Estimates from a network trained on simulations for real and hypothetical materials (not first-principles results)

With ML-DFT-r2SCAN, we obtain for a (102)-oriented surface of NaCdBSe$_3$ (#2) an ionization potential of 5.5 eV. Calculations on a (001)-oriented surface of LiBa$_3$Mn$_2$O$_9$ (#63) with ML-DFT-r2SCAN yield a work function of 4.6 eV. With ML-r2SCAN+rVV10, we obtain for C$_{10}$H$_9$FN$_2$O$_4$ (#12) an estimated band gap of 2.8 eV. Calculations on the Sc$_3$CoC$_4$–β-Ga$_2$O$_3$ (010) interface with ML-r2SCAN with HSE06 band edges (remark: this method failed a lab check) yield an electron barrier of 0.1 eV. With ML-DFT-r2SCAN, we obtain for the IrNb/a-HfO$_2$ interface, with 7 O/nm² at the interface (remark: a learned potential made the glass; this method failed a lab check) an effective work function of 4.6 eV. Calculations on the Nb$_{\mathrm{i}}$ defect in Li$_3$NbO$_3$ (#148) (at the defect's most favorable μ limit) with ML-r2SCAN with HSE06 band edges (remark: further charges may be stable) yield a formation energy with Fermi level in mid gap of 5.2 eV. Calculations on amorphous Sr27Sb22Te51 with ML-r2SCAN with HSE06's shift (remark: a learned potential made the glass; this method failed a lab check) yield an estimated Tauc gap of 1.3 eV. With ML-DFT-r2SCAN, we obtain for Hf$_2$TeO$_4$(PO$_4$)$_2$ (#20) an electron effective mass of 1.4 m_e. With ML-r2SCAN+rVV10, we obtain for amorphous hafnium aluminum tungsten oxynitride (Al/(Hf+Al+W) = 0.23, W/(Hf+Al+W) = 0.21, N/(N+O) = 0.81) (remark: a learned potential made the glass) a formation energy of -1.8 eV/atom. With an ML model of a learned potential, we obtain for a-Ga$_{0.68}$Sr$_{0.32}$O$_{1.34}$ a density of 4.2 g/cm³. With ML-r2SCAN+rVV10, we obtain for As$_2$TeS$_2$ (#12) (T/K = 300) an isotopically pure lattice thermal conductivity of 1.4 W/(m K). With ML-r2SCAN+rVV10, we obtain for SbSCl (Pnma) a hole mass of 1.2 m_e. With an ML model of the study of a defect (r2SCAN, against HSE06's band edges, with one trapped carrier's self-interaction removed), we obtain for Zn on Ga's site in KAgGa2O4 (P-3m1) (remark: further charges may be stable) a defect's formation energy in mid-gap, under the growth that favours it of 0.5 eV. With ML-DFT-r2SCAN, we obtain for LaSi$_5$ (#38) a plasma frequency of 4.7 eV. Calculations on Lu$_2$Ni$_9$Ge$_7$ (#164) with ML-DFT-r2SCAN yield a resistivity at 300 K of 39 μΩ cm. With ML-DFT-r2SCAN, we obtain for BiP$_5$O$_{14}$ (#62) (remark: without LO-TO splitting) a highest zone-center phonon of 1423 cm-1.